These calculated values have been blurred a little, so none is exact.

Entry for substitutional Bi on the Ge site at the GaAs/Ge(110) interface (1.46×10¹⁴ per cm²): approximate HSE06 interfacial segregation energy (Ge bulk reference) = 0.00 eV.
Property: binding energy Eb (positive if bound) for neutral defects; system: P on the Si site complexed with N on the O site (PSi–NO) in hafnon (HfO₄Si); approximate HSE06 value: 5.6 eV.
With exchange and correlation described by approximate r2SCAN, the Gibbs free energy of grain boundary segregation for Al-doped Rh at 500 K is -0.29 eV.
Modelling Zr on the Hf site complexed with Mg on the Hf site (ZrHf–MgHf) in monoclinic HfO₂ (remark: the host may rearrange around Mg_Hf–Zr_Hf(+1); a lower state of Mg_Hf–Zr_Hf(+1) may be missing; the host may rearrange around Mg_Hf(+1)) with approximate HSE06, one finds that the binding energy Eb (positive if bound) for (Mg_Hf–Zr_Hf)¹⁺ formed from Mg_Hf¹⁺ + Zr_Hf⁰ is 0.07 eV.
When silicon contacted by amorphous Ni₀.₅₀Si₀.₅₀ (sample 4) with Sb in place of Si at site 3 of plane 4 (4 neighboring Si atoms) is treated with approximate r²SCAN (VASP, relaxed), the dopant segregation energy referenced to the bulk is about -0.6 eV.
For the interfacial segregation energy relative to bulk GaAs of C substituting for As at the Al₀.₅Ga₀.₅As/GaAs(001) heterointerface (1.56×10¹⁴ per cm²), approximate HSE06 yields -0.22 eV.
Modelling Se for Si in plane 2 (site 3, with 3 Ti and 3 Si as neighbours) at a contact of amorphous Ti0.50Si0.50 on Si, sample 11 with approximate r²SCAN (Ansatz, on VASP's structure), one finds that the electron barrier height shift is -0.15 eV.
The entry for Ga- or In-site Mn at the In₀.₅Ga₀.₅As-on-InP(001) interface (1.43×10¹⁴ per cm²) records the approximate HSE06 energy at the In site in bulk InP relative to the main interface site as 0.11 eV.
The approximate r²SCAN+rVV10 number for the work of interfacial separation of P-6m2 NbN(10-10) on C2/c MgGeO3(110) (remark: this method failed a lab check: work of separation) is about 1.31 J/m^2.
Note on interstitial P diffusion in θ-Al₂O₃ (-1 charge state) (remark: The lowest form's or the saddle's largest moves, in the smaller cell and then in HSE06, add up to over 0.8 Å, so HSE06's value is less sure): migration barrier along [0 1 0] with approximate r2SCAN is about 0.72 eV.
The formation energy of a vacancy obtained with approximate r2SCAN for diffusion of Ni-site Zn via Ni vacancies in fcc Ni is 1.85 eV.
The approximate HSE06 binding energy Eb (positive if bound) for (Si_Al–Hᵢ)⁰ formed from Si_Al¹⁺ + Hᵢ¹⁻ for H in an interstitial position complexed with Si on the Al site (Hᵢ–Si_Al) in rhombohedral AlLaO₃ (No. 167) is -0.3 eV.
